film of YPt2 (110) [Fd-3m] on TeO2 (100) [P41212] | ML-r2SCAN+rVV10 with HSE06 band edges (remark: this method failed a lab check) | electron injection barrier 1.5 eV
CsSrAsO3 [P213], (211) surface | ML-DFT-r2SCAN | ionization potential (IP) 3.9 eV